{"compound": "RaCu2O4", "space_group": "Cmmm", "system": "(100) surface, from the bulk band edges", "method": "ML-r²SCAN+U", "ionization potential (IP) [eV]": 5.62}
{"compound": "Al4GeO4", "space_group": "Cmc21", "system": "(110)-oriented surface, from the bulk band edges", "method": "ML-r²SCAN", "ionization potential (IP) [eV]": 5.60}
{"compound": "C18H14Cl2OTi", "space_group": "P-1", "system": "(-121)-oriented surface, from the bulk band edges", "method": "ML-r²SCAN", "ionization potential (IP) [eV]": 5.96}
{"compound": "C14H26N4O8S", "space_group": "P1", "system": "(100)-oriented surface, from the bulk band edges", "method": "ML-r²SCAN", "ionization potential (IP) [eV]": 5.75}
{"compound": "Sr2Si5N8", "space_group": "Pmn21", "system": "(210) surface, from the bulk band edges", "method": "ML-r²SCAN", "ionization potential (IP) [eV]": 5.10}
{"compound": "Ag4Y2SbPS8", "space_group": "P-1", "system": "(221)-oriented surface, from the bulk band edges", "method": "ML-HSE06", "ionization potential (IP) [eV]": 5.90}
{"compound": "SrTeSe3", "space_group": "Pnma", "system": "(001)-oriented surface, from the bulk band edges", "method": "ML-HSE06", "ionization potential (IP) [eV]": 5.17}
{"compound": "Sr2Ge3O8", "space_group": "P63mc", "system": "(21-30)-oriented surface, from the bulk band edges", "method": "ML-r²SCAN", "ionization potential (IP) [eV]": 6.02}
{"compound": "diindium trisulfide", "space_group": "R-3", "system": "(10-11)-oriented surface, from the bulk band edges", "method": "ML-r²SCAN+rVV10", "ionization potential (IP) [eV]": 6.77}
{"compound": "Dy3CoAlS7 (dysprosium cobalt aluminum sulfide)", "space_group": "P63", "system": "(10-10)-oriented surface, from the bulk band edges", "method": "ML-r²SCAN", "remark": "4f levels left out", "ionization potential (IP) [eV]": 5.67}
{"compound": "Rh2Si3Se3", "space_group": "R-3", "system": "(10-14) surface, from the bulk band edges", "method": "ML-HSE06", "ionization potential (IP) [eV]": 4.93}
{"compound": "DyNb3O9 (dysprosium niobium oxide)", "space_group": "P21/m", "system": "(001)-oriented surface, from the bulk band edges", "method": "ML-HSE06", "remark": "4f levels left out", "ionization potential (IP) [eV]": 7.97}